Calculated results with some random noise added

formula  case  theory  result
polar orthorhombic HfO2  nearest-neighbor pair of interstitial hydrogen and titanium in place of one hafnium atom  approximate HSE06  fixed-charge binding energy (q = -2) 0.14 eV
4H-carborundum  C vacancy defect neighboring substitutional vanadium on the Si site  approximate hybrid DFT (HSE06)  association energy for (vanadium(Si)–v(C))^2- formed from vanadium(Si)^1- + v(C)^1- (positive = bound) 2.44 eV